Machine-learning estimates, not calculations

Crystal	Symmetry	System	Theory	Result
monoclinic ZrO2	P21/c	In on Zr's site next to interstitial Cl	ML-predicted HSE	binding energy of the complex (positive means attraction) for Fermi energy at the conduction band edge 0.2 eV
zinc-blende SiGe	F-43m	O on Si's site next to interstitial Co, an ordered alloy	ML-HSE	binding energy of the complex (positive means attraction) for (O_Si–Co_i)^{•} formed from O_Si^{×} + Co_i^{•} 0.87 eV
α-tin monoxide	P4/nmm	Ga_Sn–Fe_Sn center	ML-HSE	binding energy of the complex (positive means attraction) for (Fe_Sn–Ga_Sn)′ formed from Fe_Sn^{×} + Ga_Sn′ 0.06 eV
GaN (gallium nitride)	-	Se_N–Cd_Ga center	ML-predicted HSE	binding energy of the complex (positive means attraction) for neutral defects 3.28 eV
ceria (CeO2)	-	Fe on Ce's site next to Y on Ce's site	ML-HSE	binding energy of the complex (positive means attraction) for (Fe_Ce–Y_Ce)^{••} formed from Fe_Ce^{•} + Y_Ce^{•} 0.48 eV
alpha-quartz silica	-	O_i–Al_Si center	estimated HSE	binding energy of the complex (positive means attraction) for (Al_Si–O_i)^{•} formed from Al_Si^{×} + O_i^{•} 1.71 eV
sinoite (disilicon dinitride oxide)	-	Fe_i–Cu_Si center	ML-estimated HSE	binding energy of the complex (positive means attraction) for neutral defects 4.58 eV
rutile SnO2	P42/mnm	Nb on Sn's site next to interstitial Li	ML-estimated HSE	binding energy of the complex (positive means attraction) for (Nb_Sn–Li_i)^{••} formed from Nb_Sn^{•} + Li_i^{•} -0.27 eV
MgO	Fm-3m	Cu on Mg's site next to Li on Mg's site	ML-predicted HSE	binding energy of the complex (positive means attraction) for (Cu_Mg–Li_Mg)′ formed from Cu_Mg^{×} + Li_Mg′ 0.13 eV
ordered Hf0.5Zr0.5O2	Pc	Si_O–Mg_Zr center, modeled as an ordered alloy	ML-HSE	binding energy of the complex (positive means attraction) for (Mg_Zr–Si_O)′′ formed from Mg_Zr′′ + Si_O^{×} 0.55 eV
AlN (aluminum nitride)	-	N_i–Cd_Al center	surrogate HSE	binding energy of the complex (positive means attraction) for (Cd_Al–N_i)^{×} formed from Cd_Al′ + N_i^{•} 0.9 eV
GaSb (gallium antimonide)	-	Zr_Ga–Ti_Ga center	estimated HSE	binding energy of the complex (positive means attraction) for (Ti_Ga–Zr_Ga)^{×} formed from Ti_Ga^{•} + Zr_Ga^{•} + 2 e⁻ -0.05 eV
theta-alumina	-	Cu_i–Ga_Al center	estimated HSE	binding energy of the complex (positive means attraction) for Fermi energy at mid-gap 0.03 eV
InP (indium phosphide)	-	Ca_In–As_In center	surrogate HSE	binding energy of the complex (positive means attraction) for (As_In–Ca_In)^{×} formed from As_In^{•} + Ca_In′ 0.48 eV
bixbyite In2O3	Ia-3	Sb on In's site next to interstitial Cu	estimated HSE	binding energy of the complex (positive means attraction) for Fermi energy at the conduction band edge -0.25 eV
GaAs (gallium arsenide)	-	Mn_Ga–C_Ga center	surrogate HSE	binding energy of the complex (positive means attraction) for Fermi energy at the conduction band edge 0.31 eV